Estimates, from a fitted model

ML-estimated lattice thermal conductivity [W/mK]:
Zr1.04Mn0.31Rh0.75As0.9: 5.1
TmSi2Rh: 6.1
BeSbRu2: 9.7
La0.8633Sr0.0267Fe4Sb12.02: 1.49
Nb0.85Rh0.06Co0.94Sb: 3.92
Ca3AlSb3: 1.44
Ba0.828Mg0.092Hf4As12.04: 2.23
trigonal Sn2SeCl (#164): 0.95
K0.95Rb0.05HgSb (P63/mmc): 0.67
ScCdPd: 3.48
MgBi3SbTe7: 0.68
La6Cd6P17: 2.43
SiSe3Sb: 1.36
trigonal SnIn2Se4 (#164): 0.84
NaAs3S2O13: 1.81
YGdSb: 3.37
Ca5Al2N6: 4.71
MnSnP2: 7.1
Ta0.162Eu0.648TeSb: 0.96
DyYb3S6: 2.24
ZrCoN: 22.7
WRuGe: 8.6
tetragonal CaNi2Sb2 (#139): 3.05
Ir0.6Cu0.75Mn0.71As0.94: 2.41